ML estimates for possibly hypothetical materials

Ga3Bi2 (space group No. 167) by ML-r2SCAN+rVV10 -> unscreened plasma frequency 5.1 eV
AgC3O5P5 (space group No. 14) by ML-r²SCAN -> formation energy -0.8 eV/atom
Rh2MgAl (space group No. 11), (0 1 2) face by ML-r²SCAN -> surface energy per unit area 1.9 J/m^2
Mg0.875Cd0.125Se/Ga0.3125In0.6875As interface, (110) orientation, at the in-plane lattice constant of InP by ML-HSE06+SOC (remark: this method failed a lab check) -> valence-band edge of the first layer above that of the second layer -1.7 eV
Ba2Cu2Ni2Ge13Bi3 (space group No. 115) by ML-HSE -> estimated band gap 0.0 eV
Hg2SiO4 (space group No. 62), (0 0 1) face by ML-r²SCAN -> ionization potential (IP) 6.7 eV
Fe(110) on W2C(111) (ζ-Fe2N structure) by ML-r2SCAN+rVV10 (remark: this method failed a lab check) -> ideal work of separation (W_sep) 4.0 J/m^2
YZn/α-Ga2O3(11-20) Schottky junction by ML-r2SCAN with HSE06 band edges (remark: this method failed a lab check) -> barrier height Φ_Bn 0.2 eV